A fitted model's guesses for known or invented materials.

RuP2O6 (C2/c, No. 15), C_{O} center
functional: ML-r2SCAN with HSE06 band edges
remark: further charges may be stable
charge-state transition level (0/−1) referenced to the VBM: 1.7 eV

Zn2GeSiP4 (I-4), Li on Zn's site
functional: ML-DD-RSH-CAM
remark: further charges may be stable
charge-state transition level (0/−1) referenced to the VBM: 0.0 eV

AlN (P6_3mc, No. 186), N_{i} center
functional: ML-HSE06 hybrid DFT
remark: further charges may be stable
charge-state transition level (0/−1) referenced to the VBM: 2.9 eV

ZnIn2Te4 (Cm), Zn vacancy
functional: ML-r2SCAN+rVV10 with HSE06 band edges
remark: further charges may be stable
charge-state transition level (0/−1) referenced to the VBM: 0.2 eV

Cs4Mg3H10 (Cmce), Al on Mg's site
functional: ML-DD-RSH-CAM
remark: further charges may be stable
charge-state transition level (0/−1) referenced to the VBM: 5.1 eV

Cu2CdGeTe2S2 (C2, No. 5), N_{Te} center
functional: ML-DD-RSH-CAM
remark: further charges may be stable
charge-state transition level (0/−1) referenced to the VBM: 0.2 eV

Ga2HfO5 (P-1, No. 2), N_{O} center
functional: ML-HSE06 hybrid DFT
remark: further charges may be stable
charge-state transition level (0/−1) referenced to the VBM: 2.1 eV

Sr5SeS4 (C2/m, No. 12), N_{S} center
functional: ML-r2SCAN with HSE06 band edges
remark: further charges may be stable
charge-state transition level (0/−1) referenced to the VBM: 1.7 eV

TiS2 (P6_3/mmc, No. 194), vanadium-for-Ti substitution
functional: ML-r2SCAN+rVV10 with HSE06 band edges
remark: further charges may be stable
charge-state transition level (0/−1) referenced to the VBM: 0.4 eV

Li2B3O2N2F (Cmc2_1, No. 36), F_{i} center
functional: ML-HSE06 hybrid DFT
remark: further charges may be stable
charge-state transition level (0/−1) referenced to the VBM: 1.9 eV

orthorhombic Ca2Sn, Fe_{Sn} center
functional: ML-r2SCAN with HSE06 band edges
remark: further charges may be stable
charge-state transition level (0/−1) referenced to the VBM: 0.2 eV

Ag2GeTe2Se (Cmc2_1, No. 36), Al_{Ge} center
functional: ML-HSE06 hybrid DFT
remark: further charges may be stable
charge-state transition level (0/−1) referenced to the VBM: 0.1 eV

Li3Fe2O5 (P-1, No. 2), V_{O} center
functional: ML-r2SCAN with HSE06 band edges
remark: further charges may be stable
charge-state transition level (0/−1) referenced to the VBM: 1.7 eV

Ba2CeS4 (P2_1/m, No. 11), Gd_{Ce} center
functional: ML-r2SCAN+rVV10 with HSE06 band edges
remark: further charges may be stable; 4f levels left out
charge-state transition level (0/−1) referenced to the VBM: 0.5 eV

MgSiO3 (Pbca), Li on Mg's site
functional: ML-DD-RSH-CAM
remark: further charges may be stable
charge-state transition level (0/−1) referenced to the VBM: 3.0 eV

Rb2GaInSe4 (I-4, No. 82), Zn_{Ga} center
functional: ML-r2SCAN+rVV10 with HSE06 band edges
remark: further charges may be stable
charge-state transition level (0/−1) referenced to the VBM: 0.7 eV

Ga2S3 (Imm2, No. 44), Mg_{Ga} center
functional: ML-HSE06 hybrid DFT
remark: further charges may be stable
charge-state transition level (0/−1) referenced to the VBM: 0.6 eV

CsTbZnSe3 (Cmcm, No. 63), Ho_{Zn} center
functional: ML-HSE06 hybrid DFT
remark: further charges may be stable; 4f levels left out
charge-state transition level (0/−1) referenced to the VBM: 2.8 eV

BaGeSi3O9 (P-6c2), N on O's site
functional: ML-DD-RSH-CAM
remark: further charges may be stable
charge-state transition level (0/−1) referenced to the VBM: 4.1 eV

Ti2S9 (P4/nmm), F on S's site
functional: ML-r2SCAN+rVV10 with HSE06 band edges
remark: further charges may be stable
charge-state transition level (0/−1) referenced to the VBM: 0.5 eV

Pr2(HPTe3)3·H2Te (P2_1/c, No. 14), Sr_{Pr} center
functional: ML-r2SCAN with HSE06 band edges
remark: further charges may be stable; 4f levels left out
charge-state transition level (0/−1) referenced to the VBM: 0.2 eV

Ba2ZnN2 (I4/mmm, No. 139), vanadium-for-Zn substitution
functional: ML-HSE06 hybrid DFT
remark: further charges may be stable
charge-state transition level (0/−1) referenced to the VBM: 1.4 eV

NaCdBSe3 (Cc, No. 9), V_{Na} center
functional: ML-DD-RSH-CAM
remark: further charges may be stable
charge-state transition level (0/−1) referenced to the VBM: 0.6 eV

BeAs2 (C2/c, No. 15), C_{As} center
functional: ML-r2SCAN with HSE06 band edges
remark: further charges may be stable
charge-state transition level (0/−1) referenced to the VBM: 0.0 eV

Al2SiO5 (Pnma, No. 62), C_{O} center
functional: ML-r2SCAN with HSE06 band edges
remark: further charges may be stable
charge-state transition level (0/−1) referenced to the VBM: 3.7 eV

chalcopyrite GaAlN2, Be_{Al} center
functional: ML-HSE06 hybrid DFT
remark: further charges may be stable
charge-state transition level (0/−1) referenced to the VBM: 0.7 eV

Ca2GeO4 (Pnma, No. 62), Al_{Ge} center
functional: ML-HSE06 hybrid DFT
remark: further charges may be stable
charge-state transition level (0/−1) referenced to the VBM: 1.4 eV

Ag3AsS4 (Pmn2_1, No. 31), C_{As} center
functional: ML-HSE06 hybrid DFT
remark: further charges may be stable
charge-state transition level (0/−1) referenced to the VBM: 0.3 eV

PbCa(SeO3)2 (Pmc2_1, No. 26), V_{O} center
functional: ML-r2SCAN with HSE06 band edges
remark: further charges may be stable
charge-state transition level (0/−1) referenced to the VBM: 3.6 eV

HfSiO4 (I4_1/amd, No. 141), In_{Si} center
functional: ML-r2SCAN with HSE06 band edges
remark: further charges may be stable
charge-state transition level (0/−1) referenced to the VBM: 1.2 eV

Cu6TaNbSe8 (F-43m), Ni on Nb's site
functional: ML-r2SCAN with HSE06 band edges
remark: further charges may be stable
charge-state transition level (0/−1) referenced to the VBM: 1.2 eV

KZnCrGaF8 (C2/m), Li on Ga's site
functional: ML-HSE06 hybrid DFT
remark: further charges may be stable
charge-state transition level (0/−1) referenced to the VBM: 0.7 eV